Approximate values from a learned model for real and hypothetical materials

formula & symmetry & system & theory & remark & result \\
\hline
Pca21 HfO2(210) on Pm-3m FeCo(110) & - & - & ML-r2SCAN+rVV10 & this method failed a lab check & work of separation per unit area 2.0 J/m² \\
amorphous 60.5MgO–22.7SiO2–8.1Al2O3–8.6TiO2 (mol%) & - & - & an ML model of a learned potential & - & density 2.9 g/cm³ \\
PaYIr2Au2 & C2/m & - & ML-DFT-LDA & - & incompressibility 172 GPa \\
Sr2Ag4SnZn3 & P-4m2 & - & ML-r²SCAN & - & formation energy -0.2 eV/atom \\
La2SiO5 (−101)–TiN (001) interface & - & - & ML-r2SCAN+rVV10 with HSE06 band edges & - & Schottky barrier height for electrons 1.8 eV \\
Sr2AlSnSe5 & Cmc21 & - & ML-r2SCAN+rVV10 & - & shear elastic modulus 20 GPa \\
Cd3SiO5 & R3m & - & ML-r2SCAN+rVV10 & - & shear elastic modulus 32 GPa \\
Pnma LaAsTe(101) on Cmcm YBO3(100), fit 2 & - & - & ML-r2SCAN+rVV10 with HSE06 band edges & - & valence-band edge of the film above that of the substrate 3.8 eV \\
KLiMnSe3 & P21/m & - & ML-r²SCAN & - & formation energy -1.0 eV/atom \\
amorphous Ge24As25S51 & - & - & ML-r2SCAN+D3 & a learned potential made the glass & formation energy -0.1 eV/atom \\
K4ZnCdSi2S8 & P-1 & - & ML-r2SCAN and r2SCAN+rVV10 & - & static k value 8 \\
SrAgSn3(111) surface & Cmcm & - & ML-RPBE & - & DFT (RPBE) adsorption energy for H* 0.2 eV \\
RbNa2BO3 & Pmmn & Be on B's site & ML-r2SCAN with HSE06 band edges & further charges may be stable & trap level E_t − E_v (0/−1) 2.2 eV \\
a-Ge36S33Se31 & - & - & ML-r2SCAN+D3 & a learned potential made the glass & predicted bandgap without tail states 1.9 eV \\
VAu2 on GaSb(001) & - & - & ML-r2SCAN with HSE06 band edges & this method failed a lab check & Schottky barrier height for electrons 0.5 eV \\
CaBeCN2O & Pmn21 & - & ML-HSE & - & electronic part of the relative permittivity (ε_el) 3.4 \\